Calculated results with some random noise added

Compound & Space group & System & Functional & Donor level (0/+) below Ec [eV] \\
\hline
4H-SiC & P63mc & B on C's site next to N on C's site & approximate HSE06 & 2.99 \\